# Neural-network predictions (not first-principles results)

[ML-r2SCAN with HSE06's shift] glassy tantalum aluminum oxynitride (Ta0.56Al0.44O0.987N0.715) (remark: a learned potential made the glass; this method failed a lab check): estimated Tauc gap = 3.49 eV
[ML-r²SCAN] LaZn/Cd2SeTe(001) interface: specific interface energy γi = -2.01 J/m2
[ML-r²SCAN] Y4GaS3 (space group Pm-3m), (100) surface: surface energy = 0.75 J/m2
[ML-r2SCAN+rVV10] glassy hafnium silicon oxynitride (Hf0.71Si0.29O0.743N0.838) (remark: a learned potential made the glass): ρ = 8.21 g/cc
[ML-r²SCAN] rhombohedral GaHoCaO4 (space group R3): ε(0) = 12.0
[ML-HSE] monoclinic VAlPb2O6 (010) surface (space group C2/c), from the bulk band edges: valence band maximum below the vacuum level = 7.01 eV
[ML-r2SCAN with HSE06's shift] glassy Se0.43As0.34Ag0.23 (remark: a learned potential made the glass; this method failed a lab check): estimated Tauc gap = 0.83 eV
[ML-r2SCAN+rVV10 with HSE06 band edges] Fe(110)/Sr-terminated orthorhombic perovskite-structured SrZrO3(101) interface: n-type Schottky barrier height = 1.34 eV